Estimated by a model fitted to DFT

crystal; functional; work per unit area to separate the interface into two free surfaces [J m⁻²]
Pnma IrGe(101) on Pm-3m ZrRu(110); estimated r2SCAN+rVV10; 4.1